Estimates, from a fitted model

# ML-estimated lattice thermal conductivity κ_L [W m⁻¹ K⁻¹]; ML-estimated isotropic shear modulus [GPa]
copper rhodium platinum selenide CuRh1.83Pt0.17Se4, 4.58, 24.8
potassium copper phosphide KCuP2, 2.19, 19.5
DyGe3As4S10, 1.17, 14.6
zinc gallium silver oxide Zn2GaAgO4, 3.94, 29.4
Mo5P2.8B0.2, 7.0, 118
CaGa20Mn2, 1.64, 33.9
CrAs3HgSi, 2.06, 33.9
hafnium antimonide Hf3Sb4, 2.43, 51